ML-r2SCAN meta-GGA gives monoclinic AsOs (space group P2_1, #4) a mean lattice thermal conductivity with one isotope of each element at 300 K by the Boltzmann equation in r2SCAN of 10 W/(m K).
ML-r2SCAN meta-GGA gives cubic AlAs4Tb3 (space group P-43m, #215) a mean lattice thermal conductivity with one isotope of each element at 300 K by the Boltzmann equation in r2SCAN of 4 W/(m K).
ML-r2SCAN+U predicts that monoclinic AsMg2MnO6 (space group P2_1/m, #11) (T = 300 K) has an isotopically pure lattice thermal conductivity of 9 W/(m K).
ML-r2SCAN+rVV10 gives orthorhombic DyKPo3Zn (space group Cmcm, #63) a mean lattice thermal conductivity with one isotope of each element at 300 K by the Boltzmann equation in r2SCAN of 0.9 W/(m K).